Compound & Space group & Case & Functional & Ionization energy [eV] \\
\hline
(10-1) monoclinic Ra2In2O2S3 surface & C2/m & from the bulk band edges & ML-r²SCAN & 4.9 \\
C12H12N8NiO & P-1 & (111) surface, from the bulk band edges & ML-HSE & 6.3 \\
(001) monoclinic Ce2ZrO6 surface & P2_1/m & from the bulk band edges & ML-HSE & 7.4 \\
(10-12) hexagonal InSi6B2N11 surface & P-6m2 & from the bulk band edges & ML-HSE & 6.7 \\
YMnF7 & P21/c & (11-1) surface, from the bulk band edges & ML-HSE & 11.3 \\
(001) orthorhombic AlVO4 surface & Cmcm & from the bulk band edges & ML-r²SCAN & 7.4 \\
NiUO4 & I41md & (103) surface, from the bulk band edges & ML-r²SCAN & 6.8 \\
(101) tetragonal Sn(O2)2 surface & I4_1/amd & from the bulk band edges & ML-HSE & 8.4 \\
(100) monoclinic BaNaYCd3O6 surface & P2_1/m & from the bulk band edges & ML-HSE & 5.3 \\
(1-10) triclinic TiGa3AgF15 surface & P-1 & from the bulk band edges & ML-HSE & 11.0 \\
(100) monoclinic Cs4LiBe2As3 surface & C2/m & from the bulk band edges & ML-HSE & 2.0 \\
(112) tetragonal CaHfO3 surface & I4/mcm & from the bulk band edges & ML-HSE & 7.0 \\